ML-HSE06 predicts that CaTaVO<sub>6</sub> [Pmc2<sub>1</sub>] has a predicted bandgap of 3.63 eV.

ML-HSE06 predicts that amorphous Si82Y18 oxynitride with 16% N (remark: a learned potential made the glass) has a predicted electronic band gap taking tail states into account of 4.89 eV.

ML-HSE06 gives Rb<sub>2</sub>SrBe<sub>2</sub>H<sub>8</sub> [R-3m] a predicted bandgap of 5.36 eV.

ML-r2SCAN gives Ru<sub>3</sub>Lu in contact with HfO<sub>2</sub>, with 4.5 interfacial O atoms per nm² (remark: a learned potential made the glass) an unrelaxed W<sub>sep</sub> of 3.74 J m-2.

ML-r2SCAN predicts that BaCu<sub>2</sub>O<sub>3</sub> [I4<sub>1</sub>/amd] has an isotopically pure average lattice thermal conductivity at room temperature (r2SCAN, BTE) of 5.3 W/(m K).

ML-r2SCAN gives Sc<sub>2</sub>AgAu<sub>4</sub>Al<sub>3</sub> [P-4m2] an incompressibility of 116 GPa.

ML-r2SCAN+rVV10 predicts that amorphous Si<sub>0.5</sub>Ba<sub>0.39</sub>B<sub>0.11</sub>O<sub>x</sub> (remark: a learned potential made the glass) has a mass density ρ<sub>m</sub> of 3.86 g/cm³.

ML-RPBE gives the (010) facet of Ir<sub>4</sub>PtGe<sub>3</sub> [Pm] a DFT-RPBE adsorption energy E<sub>ads</sub> of O of 0.89 eV.

ML-r2SCAN+rVV10 gives amorphous W–Si (14 at.% W and 86 at.% Si, mass density 2.577 g cm⁻³) (remark: a learned potential made the glass) a Young modulus of 145 GPa.

ML-r2SCAN+rVV10 with HSE06 band edges gives Fm-3m Ag(111) on Pnnm RuAs2(010) (remark: this method failed a lab check) an electron barrier height of 0.06 eV.

ML-r2SCAN predicts that amorphous Zr<sub>0.58</sub>Ti<sub>0.29</sub>La<sub>0.13</sub>O<sub>x</sub> (remark: a learned potential made the glass) has a dielectric constant κ (static) of 25.1.

ML-HSE06 predicts that vanadium incorporated on the In sublattice in yttrium indate [Pna2<sub>1</sub>] (remark: further charges may be stable) has a (+/0) thermodynamic transition level above the valence band edge of 2.65 eV.

ML-HSE06 with spin–orbit coupling predicts that the Hg<sub>x</sub>Zn<sub>1−x</sub>S (x = 0.5625)–In<sub>0.375</sub>Al<sub>0.625</sub>As<sub>0.125</sub>P<sub>0.875</sub> heterointerface on a (110) In<sub>0.25</sub>Al<sub>0.75</sub>P substrate (remark: this method failed a lab check) has a conduction band offset (In<sub>0.375</sub>Al<sub>0.625</sub>As<sub>0.125</sub>P<sub>0.875</sub> relative to Hg<sub>0.5625</sub>Zn<sub>0.4375</sub>S) of 0.83 eV.

an ML model of the study of a defect (r2SCAN+rVV10, against HSE06's band edges) gives a H<sub>i</sub> center in HgZnSbI [Pmma] (remark: further charges may be stable) a defect formation enthalpy at mid-gap E<sub>F</sub> under the growth conditions most favourable to the defect of 1.40 eV.

ML-r2SCAN+rVV10 with HSE06 band edges predicts that a cubic TaC(100) contact on tetragonal Ba<sub>4</sub>Sb<sub>2</sub>O(001) (remark: this method failed a lab check) has an electron barrier height of 0.23 eV.

ML-r2SCAN predicts that Y<sub>3</sub>Sc<sub>6</sub>Bi<sub>2</sub>As<sub>3</sub>O<sub>24</sub> [Cm] has an isotopically pure average lattice thermal conductivity at room temperature (r2SCAN, BTE) of 3.22 W/(m K).